Ni5ZnGa2 in P4/mmm was studied in ML-r²SCAN, where its interband ε2 (1.5 eV) equals 27.5. Within ML-r²SCAN, La2Pd3Zr4Pt in P321 is found to have an interband ε2 (1.5 eV) of 25.1. WPd9Cu2 in P4/mmm was studied in ML-r²SCAN, where its interband ε2 (1.5 eV) equals 41.8. Within ML-r²SCAN, AlZn3Pt2 in P2_1/m is found to have an interband ε2 (1.5 eV) of 21.1. Y7MgCoCu14 in I4/mcm was studied in ML-r²SCAN, where its interband ε2 (1.5 eV) equals 23.5. TaCrNi15Pt7 in P-3m1 was studied in ML-r²SCAN, where its interband ε2 (1.5 eV) equals 36.8. Within ML-r²SCAN, Au2Ni7Al in P-4m2 is found to have an interband ε2 (1.5 eV) of 27.3. Ta9FeSe7S12 in P3m1 was studied in ML-r2SCAN+rVV10, where its interband ε2 (1.5 eV) equals 3.89. Within ML-r²SCAN, MgSc2WTe6 in P1 is found to have an interband ε2 (1.5 eV) of 7.7. CaNiRh2B in P4/mmm was studied in ML-r²SCAN, where its interband ε2 (1.5 eV) equals 30.0. TiCo8Ni2Ge2Bi2 in F-43m was studied in ML-r²SCAN, where its interband ε2 (1.5 eV) equals 31.8. Within ML-r²SCAN, MgAu14Ag in R3m is found to have an interband ε2 (1.5 eV) of 3.63. Within ML-r2SCAN+rVV10, Ba8Cu3Hg4N5 in P-31m is found to have an interband ε2 (1.5 eV) of 7.1. Within ML-r²SCAN, Ho3Mg6Ta9Ge2C2 in Pmmm is found to have an interband ε2 (1.5 eV) of 26.3. Within ML-r²SCAN, Zr8Zn2Al3 in Cmmm is found to have an interband ε2 (1.5 eV) of 26.2. V2CoNi in I4/mmm was studied in ML-r²SCAN, where its interband ε2 (1.5 eV) equals 41.0. Within ML-r²SCAN, ScSrGa4 in Pm-3m is found to have an interband ε2 (1.5 eV) of 33.8. Within ML-r²SCAN, Mn11Co3Au6 in P4mm is found to have an interband ε2 (1.5 eV) of 23.6. Within ML-r²SCAN, Y5Si4 in C2/m is found to have an interband ε2 (1.5 eV) of 16.2. Within ML-r²SCAN, RuPtZn5 in P4/mmm is found to have an interband ε2 (1.5 eV) of 17.2. Within ML-r²SCAN, Ca3Mg2 in P-3m1 is found to have an interband ε2 (1.5 eV) of 7.4. LaPt2Al in Pnma was studied in ML-r²SCAN, where its interband ε2 (1.5 eV) equals 23.7. Within ML-r2SCAN+rVV10, EuSr2Al2N4 in C2/m is found to have an interband ε2 (1.5 eV) of 2.03. Within ML-r²SCAN, Ca3Sc3Ga12Ag7 in Immm is found to have an interband ε2 (1.5 eV) of 31.2.